C:H glass (11 at.% H, density 2.063 g/cm³) by ML-r2SCAN+rVV10 (remark: a learned potential made the glass) -> ΔE$_{form}$ 0.5 eV atom⁻¹
amorphous B59C41 oxide by ML-r2SCAN+rVV10 (remark: a learned potential made the glass) -> ΔE$_{form}$ -2.4 eV atom⁻¹